Estimated by a model fitted to DFT

At the ML-predicted r2SCAN level, the -2 state of Sn interstitial in SiC (4H) shows an activation energy for migration of 2.3 eV.